Crystal & Symmetry & System & Functional & Remark & Result \\
\hline
tetragonal W$_2$MgRu & No. 123 & - & ML-r²SCAN & - & mean sound velocity v$_m$ 3.09 km s⁻¹ \\
orthorhombic Ca$_3$MgSn$_2$ & No. 72 & - & ML-r²SCAN & - & r2SCAN-calculated gap in the absence of spin-orbit effects 0.36 eV \\
NiRh3Sb2 & Cmc21 & - & ML-r²SCAN & - & R(633 nm) 54.1 % \\
tetragonal Ti$_5$WRu$_2$ & No. 139 & - & ML-r²SCAN & - & maximum Drude plasma frequency 5.02 eV \\
monoclinic LaGa$_2$AlO$_6$ & No. 15 & - & ML-r2SCAN shifted to the HSE06 gap & - & Abbe number (ν$_d$) 44.7 \\
SrPd$_5$ (11$\bar{2}$1)/LaB$_6$ (111) stack, lattice match 2 & - & - & ML-r2SCAN+rVV10 & - & Φ(SrPd$_5$) − Φ(LaB$_6$) 1.10 eV \\
orthorhombic MgSnN$_2$ & No. 33 & - & ML-r²SCAN & - & phonon free energy at 298 K 50 meV/atom \\
orthorhombic Mg$_{21}$Al$_2$Cd$_3$Ga$_{14}$ & No. 65 & - & ML-r²SCAN & - & volume-normalized absorption cross section of a small nanosphere in water (400–700 nm) 8.07 μm²/μm³ \\
triclinic BaGa$_2$SiSe$_6$ & No. 1 & at 300 K & ML-r²SCAN & - & lattice thermal conductivity at a crystallite size of 100 nm 0.67 W/m-K \\
monoclinic Ag$_5$Hf$_2$Ga$_2$ & No. 12 & - & ML-r²SCAN & - & ρλ along the worst axis 23.1 ×10⁻¹⁶ Ω m² \\
tetragonal BaBeTe$_2$ & No. 122 & - & ML-HSE06+D3 & - & predicted E$_g$^SOC 1.77 eV \\
CdFe2O4 & Imma & - & ML-r²SCAN & - & highest phonon frequency ω$_{max}$ 674 cm^-1 \\
trigonal Ca$_2$PdGa$_6$ & No. 164 & - & ML-r²SCAN & - & real part of the dielectric function at 633 nm -14.3 \\
rhombohedral NiMnBi$_2$O$_6$ & No. 146 & - & ML-r2SCAN+U & - & stiffness matrix element C$_{12}$ 109 GPa \\
Cs10Ge4MoS16 & Cm & at 300 K & ML-r2SCAN+rVV10 & - & 50% thermal conductivity accumulation frequency 17.8 cm^-1 \\
rhombohedral Ta$_4$Cr$_3$Ga$_2$Pt$_3$ & No. 166 & - & ML-r²SCAN & probably metallic, and in good metals electrons carry most of the heat & minimum lattice thermal conductivity κ$_{min}$ 0.92 W/m-K \\
trigonal K$_3$Na(MoO$_4$)$_2$ & No. 164 & - & ML-r2SCAN shifted to the HSE06 gap & - & Abbe number (ν$_d$) 34.7 \\
V4SiC2P & P-6m2 & - & ML-r²SCAN & - & α$_s$ (opaque sample) 43.3 % \\
tetragonal Y$_2$Au$_3$CuSn$_4$ & No. 115 & - & ML-r²SCAN & probably metallic, and in good metals electrons carry most of the heat & minimum lattice thermal conductivity κ$_{min}$ 0.437 W/m-K \\
monoclinic Ca$_3$MgZn$_{12}$Te$_{16}$ & No. 4 & silicon atom occupying a tellurium lattice site, in the growth that favours it most & ML-r2SCAN+rVV10 with HSE06 band edges & further charges may be stable & E$_f$(q = -1, E$_F$ = E$_{VBM}$) 3.24 eV \\
YGa$_2$ (10$\bar{1}$1)/Cu (110) stack, lattice match 4 & - & - & ML-r2SCAN+rVV10 & - & Φ(YGa$_2$) − Φ(Cu) -0.38 eV \\
Rh3In2S2 & R-3m & - & ML-r²SCAN & - & stiffness matrix element C$_{13}$ 75 GPa \\
monoclinic Ag$_2$Ce$_3$TeS$_6$ & No. 6 & - & ML-r²SCAN & - & SOC-corrected formation energy -1.53 eV per atom \\
tetragonal CoPtO$_4$ & No. 109 & - & ML-r2SCAN+U & - & crystallographic density D$_x$ 9.06 g/cm3 \\
rhombohedral NaDyTe$_2$ & No. 166 & - & ML-r²SCAN & - & stiffness matrix element C$_{33}$ 55 GPa \\
hexagonal Na$_2$Ta$_3$S$_6$ & No. 189 & - & ML-r²SCAN & - & plasmonic quality factor −ε$_1$/ε$_2$ at 633 nm 0.02 \\
monoclinic ZnFeMnO$_4$ & No. 12 & - & ML-r2SCAN+U and HSE06 & - & maximum polar LO phonon wavenumber 698 cm^-1 \\
tetragonal Pb$_2$CuOsO$_6$ & No. 87 & - & ML-r²SCAN & - & minimum lattice thermal conductivity κ$_{min}$ 0.86 W/m-K \\
tetragonal Zr$_2$Ni$_2$Sn & No. 127 & - & ML-r²SCAN & - & imaginary dielectric function ε$_2$ (interband only) at 1 eV 36.4 \\
MnOH & P41212 & - & ML-r2SCAN+U & - & maximum atomic magnetic moment μ$_{max}$ 4.0 μB \\
orthorhombic BaRhSi$_3$ & No. 64 & - & ML-r²SCAN & - & imaginary dielectric function ε$_2$ (interband only) at 1.25 eV 29.4 \\
VWO4 & Pc & - & ML-r2SCAN+U shifted to the HSE06 gap & - & direct absorption onset at α = 10 μm⁻¹ 1.45 eV \\